Surrogate-model predictions

Pnma Sb2Se3(100) on Fm-3m NaCl(110) was studied in estimated r2SCAN+rVV10, where its work of separation equals 0.24 J/m². α-SeO2 (100) with a cubic Ir (110) overlayer was studied in estimated r2SCAN+rVV10 (remark: this method failed a lab check: work of separation), where its work of separation equals 1.27 J/m². Within estimated r2SCAN+rVV10, cubic CaO (100) with a tetragonal BAsO4 (100) overlayer is found to have a work of separation of 0.52 J/m². Pnma Ni2Ge(101) on P42/mnm SnO2(110) was studied in estimated r2SCAN+rVV10 (remark: this method failed a lab check: work of separation), where its work of separation equals 1.53 J/m². Within estimated r2SCAN+rVV10, rock-salt KF (100) with an orthorhombic PtF4 (010) overlayer is found to have a work of separation of 0.3 J/m². Within estimated r2SCAN+rVV10, Pnnm RuSb2(110) on Pnma CaSnO3(100) is found to have a work of separation of 0.95 J/m². Within estimated r2SCAN+rVV10, monoclinic SrBi2O4 (100) with a cubic CaTe (100) overlayer is found to have a work of separation of 0.35 J/m². Within estimated r2SCAN+rVV10, orthorhombic AuSn4 (010) with a TaN (10-10) [P-6m2] overlayer is found to have a work of separation of 0.9 J/m².